The (0001) surface of trigonal Ba2VB5 [P3m1, No. 156] was studied in ML-RPBE, where its DFT (RPBE) adsorption energy for Cl* equals -2.38 eV.

Within ML-RPBE, the (310) surface of Fr2Ag2HfSe4 [C222] is found to have a DFT (RPBE) adsorption energy for O* of 1.12 eV.

Within ML-RPBE, the (100) surface of SiAg4La8 [I4/mmm] is found to have an adsorption energy of CO calculated with the RPBE functional of -2.46 eV.

Within an ML model of the study of adsorption in HSE06+D4 (starting from r2SCAN's structures), the (110) surface of tetragonal Sr8MgZn2Ir [I4/m, No. 87] is found to have a N adsorption energy (HSE06+D4) of -1.07 eV.

Within an ML model of the study of adsorption in HSE06+D4 (starting from r2SCAN's structures), the (2-1-11) surface of trigonal MnZn2Fe3CoSi6Ru3 [P3, No. 143] is found to have a CH3 adsorption energy (HSE06+D4) of 0.23 eV.

Within ML-RPBE, the (001) surface of tetragonal Ni11Sb [P4/nmm, No. 129] is found to have an adsorption energy of OOH calculated with the RPBE functional of 4.14 eV.

The (10-1) surface of Ti9Mo2WC12 [P1] was studied in ML-BEEF-vdW, on RPBE's structures, where its H adsorption energy (BEEF-vdW) equals -0.15 eV.

The (10-10) surface of trigonal YCo21SnS6 [P3m1, No. 156] was studied in ML-RPBE, where its DFT (RPBE) adsorption energy for O* equals -0.57 eV.

The (10-13) surface of hexagonal SnWS2 [P63/mmc, No. 194] was studied in ML-RPBE, where its DFT (RPBE) adsorption energy for H* equals -0.12 eV.

Within ML-r²SCAN, the (112) surface of Sc3FeSi4 [Immm] is found to have a r²SCAN adsorption energy of H of -0.69 eV.

The (103) surface of tetragonal NaIrBi [I4/mmm, No. 139] was studied in ML-r²SCAN, where its r²SCAN adsorption energy of S equals -1.72 eV.

The (001) surface of RbAl2Ge2 [I4/mmm] was studied in ML-RPBE, where its DFT (RPBE) adsorption energy for N* equals 0.81 eV.